Task: estimate the ML-r2SCAN+rVV10 with HSE06 band edges result for W on Nb's site in Ag3NbSe4 (Pnma) (remark: further charges may be stable).
Answer: (0/-) thermodynamic transition level above the valence band edge 1.74 eV

Q: What does ML-HSE06 give for Li_Be in tetragonal Be₂SnGeAs₄ (I-4) (remark: further charges may be stable)?
A: The (0/-) thermodynamic transition level above the valence band edge is 0.03 eV.

Task: estimate the ML-HSE06 result for Vac_Tc in triclinic TcTeSe (P-1) (remark: further charges may be stable).
Answer: (0/-) thermodynamic transition level above the valence band edge 0.42 eV

Q: What does ML-HSE06 give for Al_Hf in triclinic Cs₄Hf₂OF₁₂ (P1) (remark: further charges may be stable)?
A: The (0/-) thermodynamic transition level above the valence band edge is 2.02 eV.

Q: What does ML-HSE06 give for Ti vacancy in Bi6Ti3SO18 (P1) (remark: further charges may be stable)?
A: The (0/-) thermodynamic transition level above the valence band edge is 1.28 eV.

Task: estimate the ML-r2SCAN with HSE06 band edges result for N_O in hexagonal CsMgP₃O₉ (P-6c2) (remark: further charges may be stable).
Answer: (0/-) thermodynamic transition level above the valence band edge 2.39 eV

Q: What does ML-r2SCAN with HSE06 band edges give for Zr on Bi's site in Bi2Si2O7 (P21/m) (remark: further charges may be stable)?
A: The (0/-) thermodynamic transition level above the valence band edge is 3.62 eV.

Q: What does ML-HSE06 give for Se on the Tc site in trigonal Tc<sub>2</sub>SeS<sub>3</sub> (P3m1) (remark: further charges may be stable)?
A: The (0/-) thermodynamic transition level above the valence band edge is 0.77 eV.

Task: estimate the ML-r2SCAN with HSE06 band edges result for Co_Zn in trigonal barium zinc niobium oxide (Ba₃ZnNb₂O₉) (P-3m1) (remark: further charges may be stable).
Answer: (0/-) thermodynamic transition level above the valence band edge 3.69 eV

Task: estimate the ML-r2SCAN+rVV10 with HSE06 band edges result for N on Se's site in Sr6SeS5 (C2/m) (remark: further charges may be stable).
Answer: (0/-) thermodynamic transition level above the valence band edge 1.69 eV

Task: estimate the ML-r2SCAN with HSE06 band edges result for S_P in rhombohedral RaGe₇P₁₂ (R-3) (remark: further charges may be stable).
Answer: (0/-) thermodynamic transition level above the valence band edge 1.26 eV

Q: What does ML-r2SCAN with HSE06 band edges give for F_S in orthorhombic indium tin sulfide (In₂SnS₄) (Pnma) (remark: further charges may be stable)?
A: The (0/-) thermodynamic transition level above the valence band edge is 1.27 eV.